crystal	theory	remark	hole barrier from the first layer into the second [eV]
Pb₀.₅Sr₀.₅HfO₃/PbTiO₃ heterostructure on PbHfO₃(001)	an ML model of a dielectric-dependent hybrid + SOC	this method failed a lab check	-0.24